Rough figures, taken from calculations and perturbed at random.

In the approximate HSE description of Al on Si's site next to N on O's site in α-quartz SiO2 (P3221) (remark: the host may rearrange around Al_Si–N_O(+2)), the (2+/+) charge transition level below the CBM is about 7.2 eV.
We report the approximate HSE (2+/+) charge transition level above the VBM for C on N's site next to S on N's site in wurtzite AlN (P63mc) as -0.04 eV.
In this work, the 3D migration barrier for diffusion of interstitial bromine in zincblende zinc monoselenide (charge state -1) at the approximate r²SCAN level is about 0.13 eV.
At the approximate r²SCAN level, the segregation energy relative to bulk silicon for N in place of Ge or Si at the interface of Ge on Si(111) (1.95×10¹⁴ per cm²) (remark: another sort of site lies lower) is about -0.14 eV.
With approximate r²SCAN, the migration barrier in the (0 0 1) plane for diffusion of interstitial manganese in ordered zincblende InGaAs2 (charge state +2, unpaired electrons: 5) is about 0.5 eV.
We consider a defect pair of carbon at the oxygen position and the hydrogen interstitial (C_O–H_i) in α-aluminum(III) oxide (remark: C_O–H_i(+7) may not be converged), for which the approximate HSE metastable (7+/6+) charge transition level below the CBM is 6.48 eV.
For the InAs/In0.4375Ga0.5625As0.0625P0.4375Sb0.5 interface on a (001) InAs substrate, we find the approximate HSE06+SOC band offset VBM(InAs) − VBM(In0.4375Ga0.5625As0.0625P0.4375Sb0.5) to be about -0.5 eV.
This section concerns vacancy-mediated molybdenum diffusion on the ruthenium sublattice in hcp elemental ruthenium, whose highest transition-state energy among solute hops in approximate r²SCAN is 1.3 eV.
Note on MoSe2(0001) (P63/mmc) on a Ca4Sb2O(001) (I4/mmm) substrate: band offset VBM(MoSe2) − VBM(Ca4Sb2O) with approximate r2SCAN+rVV10 with HSE06 band edges is -0.4 eV.
Here the band offset VBM(Al0.75Ga0.25Sb) − VBM(GaSb) for the Al0.75Ga0.25Sb/GaSb interface on a (001) GaSb substrate is given by approximate HSE06+SOC as -0.3 eV.
For reference, the approximate r²SCAN diffusion activation energy for vacancy-mediated silver diffusion on the copper sublattice in fcc copper is 1.6 eV.
